{"compound": "In", "space_group": "Fm-3m", "system": "dilute Si solute", "method": "ML-r2SCAN", "solution energy relative to the elemental solute [eV]": 1.2}
{"compound": "Ga (gallium)", "space_group": "Fm-3m, no. 225", "system": "isolated Rh solute atom", "method": "ML-r2SCAN", "solution energy relative to the elemental solute [eV]": -1.3}